Estimated by a model fitted to DFT

We ran estimated r2SCAN+rVV10 on W(110) (Pm3̄n) on a BaNb₇O₉(001) (P4/mmm) substrate and found that its work of separation is 2.1 J/m². When Ru(0001) on TiSi(001) (FeB structure) is calculated with estimated r2SCAN+rVV10 (remark: this method has passed no lab check, and failed one on pairs that react), the work of separation is 4.6 J/m². We ran estimated r2SCAN+rVV10 on Ba₂BiSbO₆(112̄0) (R3̄) on a SiO₂(100) (P4₁2₁2) substrate and found that its work of separation is 2.7 J/m². We ran estimated r2SCAN+rVV10 on IrO₂(101) (P4₂/mnm) on an YRh₂(111) (Fd3̄m) substrate and found that its work of separation is 4.6 J/m². When Rh(111) (Fm3̄m) on an Y₂SiO₅(111̄) (C2/c) substrate is calculated with estimated r2SCAN+rVV10 (remark: this method failed a lab check: work of separation), the work of separation is 1.3 J/m². When the Ni(001)/TaN-terminated Ta₂N(1̄21̄1) (ε-Fe2N structure) interface is calculated with estimated r2SCAN+rVV10 (remark: this method has passed no lab check, and failed one on pairs that react), the work of separation is 4.8 J/m². We ran estimated r2SCAN+rVV10 on AuSn(0001) (P6₃/mmc) on a TaC(100) (Fm3̄m) substrate and found that its work of separation is 1.6 J/m². When IrO₂(100) (P4₂/mnm) on an YCu₅(101̄0) (P6/mmm) substrate is calculated with estimated r2SCAN+rVV10, the work of separation is 4.3 J/m². When TiH₂(101) (I4/mmm) on a Cu₃Ge(100) (Pmmn) substrate is calculated with estimated r2SCAN+rVV10, the work of separation is 2 J/m². When PdCoO₂(011̄2) (R3̄m) on a Tb₂O₂Te(103) (I4/mmm) substrate is calculated with estimated r2SCAN+rVV10 (remark: this method failed a lab check: work of separation), the work of separation is 1.5 J/m². When Ti₃AlN(110) (Pm3̄m) on an YH₂(110) (Fm3̄m) substrate is calculated with estimated r2SCAN+rVV10, the work of separation is 2.3 J/m². We ran estimated r2SCAN+rVV10 on Fd-3m YIr2(100) on I-4 Cu2ZnSnS4(100) (remark: this method failed a lab check: work of separation) and found that its work of separation is 2.7 J/m².